Surrogate-model predictions

At the ML-estimated r2SCAN+rVV10 level, monoclinic Y$_{2}$Si$_{2}$O$_{7}$(110) with a cubic Sr$_{3}$SnO(100) overlayer (remark: this method failed a lab check: work of separation) shows a work of separation of 1.02 J/m².
At the ML-estimated r2SCAN+rVV10 level, t-ZrO$_{2}$(001) with a hexagonal NiAs(10-10) overlayer (remark: this method failed a lab check: work of separation) shows a work of separation of 0.37 J/m².
At the ML-estimated r2SCAN+rVV10 level, cubic NaF(100) with a hexagonal Ti(10-10) overlayer (remark: this method failed a lab check: work of separation) shows a work of separation of 0.74 J/m².
According to ML-estimated r2SCAN+rVV10, cubic LaRu$_{2}$(100) with a tetragonal Pt$_{2}$Si(100) overlayer has a work of separation of 3.18 J/m².
At the ML-estimated r2SCAN+rVV10 level, 3C-Ag(100) with a tetragonal Y$_{2}$BiO$_{2}$(103) overlayer shows a work of separation of 1.26 J/m².
According to ML-estimated r2SCAN+rVV10, tetragonal BaAu$_{2}$O$_{4}$(110) with a monoclinic Nb$_{2}$Se$_{3}$(10-1) overlayer (remark: this method failed a lab check: work of separation) has a work of separation of 0.9 J/m².
According to ML-estimated r2SCAN+rVV10, Pnma Ca2GeO4(100) on I4/mmm Ba2HfS4(110) has a work of separation of 0.57 J/m².
According to ML-estimated r2SCAN+rVV10, Fm-3m Al(110) on Pm-3m NiAl(111) has a work of separation of 3.6 J/m².